ML-r2SCAN+rVV10 predicts that the Pb(110)/1L GeS junction has an unrelaxed W_sep of 0.48 J/m^2.

ML-r2SCAN with hybrid band edges gives amorphous Sn0.6Sc0.4O1.8 on monolayer MoSe2 (remark: a learned potential made the glass; this method failed a lab check) a CBO (insulator − the semiconductor) of -0.40 eV.